Rough figures, taken from calculations and perturbed at random

Compound & System & Functional & Remark & Result \\
\hline
baddeleyite-type hafnia & strontium-lutetium pair (Sr_Hf–Lu_Hf) & approximate hybrid DFT (HSE06) & the host may rearrange around Lu_Hf–Sr_Hf(+2); the host may rearrange around Sr_Hf(+2) & binding energy (positive if they attract) (Lu_Hf(0) + Sr_Hf(+2) → Lu_Hf–Sr_Hf(+2)) 0.32 eV \\
baddeleyite (zirconium dioxide) & silicon-carbon pair (Si_Zr–C_O) & approximate hybrid DFT (HSE06) & - & binding energy (positive if they attract) (C_O(+2) + Si_Zr(0) → C_O–Si_Zr(+2)) 3.59 eV \\